Output of a DFT surrogate for known or invented materials (not first-principles results)

ML-BEEF-vdW, on RPBE's structures gives the (110) surface plane of AlZnFeSiPd₂ (space group Fm3̄m, cubic) an adsorption energy of H by BEEF-vdW of -0.20 eV. an ML model of the study of adsorption in HSE06+D4 (starting from r²SCAN's structures) predicts that the (010) surface plane of Mn-Fe-Zn compound Mn₂Fe₇Zn₃ (space group P1̄, triclinic) has an adsorption energy of H2O by HSE06+D4 of -0.66 eV. an ML model of the study of adsorption in HSE06+D4 (starting from r²SCAN+rVV10's structures) predicts that the (110) surface of Be7PIr21Pb (space group F-43m) has an adsorption energy of S by HSE06+D4 of -2.61 eV. an ML model of the study of adsorption in HSE06 (starting from r²SCAN's structures) predicts that the (101̄1) surface plane of hafnium phosphide HfP (space group P6₃/mmc, hexagonal) has an adsorption energy of F by HSE06 of -2.80 eV. ML-RPBE gives the (010) surface plane of ordered Ga₀.₂Al₀.₈Sb (space group Imm2, orthorhombic) an adsorption energy of OH by RPBE of -0.26 eV. ML-r²SCAN predicts that the (130) surface plane of bismuth gallium selenide Bi₃GaSe₆ (space group Cmc2₁, orthorhombic) has an adsorption energy of CO by r2SCAN of -0.31 eV. ML-r²SCAN predicts that the (101) surface plane of Au-Zn-Al compound AuZnAl (space group Fddd, orthorhombic) has an adsorption energy of CH3 by r2SCAN of 0.26 eV. ML-RPBE gives the (111) surface plane of Mn-Pt-Li compound MnPt₄Li₁₁ (space group I4/mmm, tetragonal) an adsorption energy of Cl by RPBE of -2.24 eV. ML-RPBE predicts that the (010) surface plane of Sc₆Cu₂Ge₄N₃ (space group P1, triclinic) has an adsorption energy of H by RPBE of -0.28 eV. ML-r²SCAN gives the (101̄4) surface plane of yttrium hafnium nitride YHf₃N₃ (space group R3̄m, rhombohedral) an adsorption energy of H by r2SCAN of -1.14 eV. ML-RPBE predicts that the (101) surface plane of molybdenum cobalt germanide MoCoGe (space group Pnma, orthorhombic) has an adsorption energy of H by RPBE of -0.76 eV. ML-RPBE gives the (111) surface plane of V-Be compound VBe₂ (space group Fd3̄m, cubic) an adsorption energy of H by RPBE of -0.85 eV. an ML model of the study of adsorption in HSE06+D4 (starting from r²SCAN+rVV10's structures) gives the (103) surface plane of Lu₂Se₄SiP₃ (space group P4mm, tetragonal) an adsorption energy of CO by HSE06+D4 of -0.85 eV. ML-RPBE predicts that the (303̄2) surface plane of Y-Zn-Sn compound Y₂Zn₆Sn₃ (space group P6̄2m, hexagonal) has an adsorption energy of H by RPBE of -0.27 eV. ML-RPBE predicts that the (112̄0) surface plane of Zr-Pd-Ga compound Zr₆PdGa₂ (space group P6̄2m, hexagonal) has an adsorption energy of O by RPBE of -3.29 eV. an ML model of the study of adsorption in HSE06 (starting from r²SCAN's structures) predicts that the (001) surface of CeCo2P2 (space group I4/mmm) has an adsorption energy of H by HSE06 of -0.56 eV.